Estimated by a model fitted to DFT

| Crystal | Symmetry | Case | Theory | Remark | +1/0 level, VBM-referenced [eV] |
|---|---|---|---|---|---|
| α-quartz SiO2 | P3221 | single Si vacancy as a nearest neighbour of Sr occupying one Si site | surrogate HSE06 | shallow levels aren't counted | 1.27 |